Surrogate-model predictions (not first-principles results).

crystal	space group	functional	predicted band gap Eg [eV]
yttrium tantalate	I41/a	ML-HSE	6.15
CuAlSnS4 (copper aluminum tin sulfide)	P4122	ML-HSE	1.87
Tl2MgSiSe2S2	C2	ML-DD-r2SCANH with spin-orbit coupling	2.38
FeIn31O48 (iron indium oxide)	R-3	ML-DD-r2SCANH with spin-orbit coupling	3.33